However they are worded, all statements below give machine-learned estimates of the named method's results, not calculations or measurements. Some random noise has been added.

Question: For the Ru interstitial at the junction of amorphous In0.9P0.1O1.6 and Si(001) (remark: an idealized interface; a learned potential made the glass), what is the segregation energy (minimum dopant energy over interface sites minus its energy within the semiconductor) in surrogate r2SCAN? Answer: 0.14 eV.
As for Pb(111) on La2SiO5(100) (X1 oxyorthosilicate structure) with C at 1.30 monolayer coverage where the two meet (remark: this method failed a lab check: a work of adhesion's change between two substrates), the relaxed work of separation (cost per unit area of detaching the film, with the impurity on the more favourable face) with surrogate r2SCAN+rVV10 comes out at 0.3 J/m².
The pair dissociation energy (energy needed to split the neutral pair into isolated neutral defects) for an extra Ag atom between lattice sites paired with Cr substituting for Ge at nearest-neighbour distance in germanium, according to surrogate HSE06, is 1.1 eV.
Surrogate HSE06 puts the neutral-pair binding energy (positive when the pair is more stable than its separate neutral parts) for P on the Zr sublattice and an extra Al atom between lattice sites side by side in ZrO2 at 2.93 eV.
Property: interfacial work of separation (both surfaces relaxed, impurity retained by the one that binds it more strongly); system: RuAl(110) deposited over 6.2 atoms of O per square nanometre on rhombohedral perovskite-type LaAlO3(10-14) (remark: this method failed a lab check: a work of adhesion's change between two substrates); surrogate r2SCAN+rVV10 value: 2.25 J/m2.
Estimated work of separation (relaxed separated slabs minus the joined interface, per unit area, with the impurity on its preferred side) for Ag(001) on corundum-type In2O3(0001) with a sheet density of 1.3e15 P atoms per cm² where the two meet (remark: this method failed a lab check: a work of adhesion's change between two substrates) (surrogate r2SCAN+rVV10): 1.0 J/m2.
When the defect in Si made by adding W at an interstitial site to a single Mg3V defect is treated with surrogate HSE06, the interstitial trapping energy (energy before capture minus energy after, neutral charge states throughout) is 1.73 eV.
Entry for the As_Si substitutional defect at the Si(001) face beneath a layer of amorphous Ga0.9Al0.1O1.5 (remark: an idealized interface; a learned potential made the glass): surrogate r2SCAN interface segregation energy = about 0.16 eV.
